Estimates, from a fitted model

For each compound: ML-estimated optical dielectric constant; ML-estimated volume per atom [Å³]
KGa(WO$_{4}$)$_{2}$, 3.1 16.49
ZnY$_{2}$Te$_{4}$, 7.8 32.0
GdIn$_{4}$As$_{2}$P$_{3}$, 12 25.4
gold(III) iodide (AuI$_{3}$), 11 37.5
Ca$_{3}$Ga$_{2}$O$_{6}$, 3.4 12.82
BaCu$_{3}$Ti$_{4}$O$_{12}$ [Im$\bar{3}$], 6.3 10.57
SmGaO$_{3}$, 4.2 11.34
Ga0.78In0.22P, 9 21.4
CuSnS2, 10 20.7
selenium tetrafluoride (SeF$_{4}$) [P2$_{1}$2$_{1}$2$_{1}$], 2.4 15.61
Zn$_{3}$CrRhN$_{5}$, 10 11.10
Cu0.94Ag0.06InSe2, 8.0 24.5
RbCl$_{0.05}$F$_{0.95}$, 1.9 23.4
Na$_{3}$Ni$_{2}$SbF$_{10}$, 2.1 13.02
Ba3Al3HgPS7, 5.1 25.2
Ni2H3I3Cl4, 4.1 22.5
K$_{2}$Zr$_{3}$F$_{14}$, 2.1 15.07
Eu$_{6}$Cu$_{3}$Si$_{2}$O$_{16}$, 5.0 12.06
PbTe$_{0.588}$O$_{0.012}$Se$_{0.35}$S$_{0.05}$, 26 31.1
ZrHN, 7.6 10.33
DyNbSe$_{4}$, 10 24.1
YbGa3I12, 4.3 42.2
GePb2O4, 4.5 17.07
Mg$_{0.82}$Zn$_{0.18}$O, 3.2 9.41
Bi$_{0.67}$Y$_{0.33}$VO$_{4}$ [I4$_{1}$/amd], 5.0 13.93
Mn3Ni4O10, 6.1 9.47
Pb$_{1.83}$Mg$_{0.31}$Nb$_{1.69}$O$_{6.39}$, 5.7 13.91
DyF0.6I2.4, 4.2 35.3
Fe$_{7}$YbO$_{12}$, 6.1 10.49
chromium(III) arsenate (CrAsO$_{4}$), 3.8 11.32
GaSbTeSe$_{2}$, 10 28.9
PbPt$_{0.13}$Ti$_{0.87}$O$_{3}$, 6.1 12.89